{"compound": "Y₂Ni₉B", "space_group": "P6/mmm", "system": "(101̄0)-oriented surface", "method": "ML-r²SCAN", "work function [eV]": 4.0}
{"compound": "CaAsF₆", "space_group": "P1", "method": "ML-r²SCAN", "hole mass [m_e]": 14}
{"compound": "Pr2SnSi2S8", "space_group": "Cc", "method": "ML-r²SCAN", "hole mass [m_e]": 4}
{"compound": "amorphous As24Se45Bi31", "method": "ML-r²SCAN+rVV10", "remark": "a learned potential made the glass", "formation energy [eV/atom]": -0.2}
{"compound": "SeZrFe₈B₂", "space_group": "P6/mmm", "method": "ML-r²SCAN", "bulk modulus [GPa]": 160}
{"compound": "Sr₅Al₂Si₂N₈", "space_group": "Pbcn", "method": "ML-r²SCAN", "remark": "without LO-TO splitting", "highest zone-center phonon [cm⁻¹]": 924}
{"compound": "ZnS₀.₂₅Se₀.₅Te₀.₂₅–GaAs heterointerface, strained to Ge (110)", "method": "ML-HSE06+SOC", "remark": "this method failed a lab check", "electron barrier from the first layer into the second [eV]": -0.1}
{"compound": "aluminum phosphate", "space_group": "I4̄", "system": "oxygen interstitial (Oᵢ)", "method": "ML-r²SCAN with HSE06 band edges", "remark": "further charges may be stable", "transition level above valence band (+1/0) [eV]": 1.2}
{"compound": "tungsten diselenide", "space_group": "R3m", "system": "neutral tungsten vacancy (V(W)), W-rich conditions", "method": "ML-r²SCAN+rVV10", "formation energy [eV]": 5.4}
{"compound": "Hf₁₅WO₉N₁₆", "space_group": "P1", "system": "(100)-oriented surface", "method": "ML-r²SCAN", "surface energy [J/m²]": 1.5}
{"compound": "interface between La₃Mn and a-ZrO₂", "method": "ML-r²SCAN", "remark": "a learned potential made the glass; this method failed a lab check", "effective work function [eV]": 3.6}
{"compound": "GeBrF", "space_group": "P2₁/m", "method": "ML-HSE", "predicted band gap [eV]": 3.8}
{"compound": "K₃Li₁₅Zr₃Ga₂O₁₈", "space_group": "P1̄", "method": "ML-r²SCAN", "shear modulus [GPa]": 53}
{"compound": "LaSmSiO5", "space_group": "P21/c", "system": "(001) surface", "method": "ML-r²SCAN+rVV10", "surface energy [J/m²]": 1.2}
{"compound": "Cu(111)–Mo-terminated Mo₃Si(001) interface", "method": "ML-r²SCAN+rVV10", "remark": "this method failed a lab check", "work of separation [J/m²]": 3.4}
{"compound": "Cmc21 Bi2SiO5(100) on R-3m Ca2PI(10-14)", "method": "ML-r²SCAN+rVV10", "remark": "this method failed a lab check", "work of separation [J/m²]": 1.2}